Estimates for ideal, clean interfaces

{"formula": "Ba2PCl(10-14) [R-3m]/Ba3In2O6(001) [I4/mmm] stack", "xc": "ML-estimated r2SCAN+rVV10", "work of separation per unit area [J m⁻²]": 0.71}
{"formula": "LiBr(100) [Fm-3m]/Cs2TeBr6(111) [Fm-3m] stack", "xc": "ML-estimated r2SCAN+rVV10", "work of separation per unit area [J m⁻²]": 0.2}
{"formula": "Fm-3m Al(111) on Pnma Ni3B(010)", "xc": "ML-estimated r2SCAN+rVV10", "work of separation per unit area [J m⁻²]": 4.61}
{"formula": "Ni3Si(100) [Pm-3m]/ZrO2(100) [P42/nmc] stack", "xc": "ML-estimated r2SCAN+rVV10", "remark": "this method failed a lab check: work of separation", "work of separation per unit area [J m⁻²]": 1.82}
{"formula": "I4/m Nb21S8(100) on Pm-3m Ni3Si(100)", "xc": "ML-estimated r2SCAN+rVV10", "work of separation per unit area [J m⁻²]": 4.2}
{"formula": "Mo2C(010) [Pbcn]/BaI2(001) [Pnma] stack", "xc": "ML-estimated r2SCAN+rVV10", "remark": "this method failed a lab check: work of separation", "work of separation per unit area [J m⁻²]": 1.16}
{"formula": "TaMoN(001) [P4/nmm]/CuGaS2(103) [I-42d] stack", "xc": "ML-estimated r2SCAN+rVV10", "remark": "this method failed a lab check: work of separation", "work of separation per unit area [J m⁻²]": 1.36}
{"formula": "V3B2(110) [P4/mbm]/ScNi2(111) [Fd-3m] stack", "xc": "ML-estimated r2SCAN+rVV10", "work of separation per unit area [J m⁻²]": 5.06}
{"formula": "I4/mcm Mo5Si3(100) on Pna21 BeSiN2(010)", "xc": "ML-estimated r2SCAN+rVV10", "remark": "this method failed a lab check: work of separation", "work of separation per unit area [J m⁻²]": 2.63}
{"formula": "K(110) on top of BN(0001) (layered boron nitride structure)", "xc": "ML-estimated r2SCAN+rVV10", "remark": "this method failed its lab check", "interface separation energy [J m⁻²]": 0.2}
{"formula": "P6/mmm TaB2(10-11) on R-3 BaSnF6(11-20)", "xc": "ML-estimated r2SCAN+rVV10", "remark": "this method failed a lab check: work of separation", "work of separation per unit area [J m⁻²]": 0.52}
{"formula": "Pt2B(0001) [P63/mmc]/LiI(100) [Fm-3m] stack", "xc": "ML-estimated r2SCAN+rVV10", "remark": "this method failed a lab check: work of separation", "work of separation per unit area [J m⁻²]": 0.84}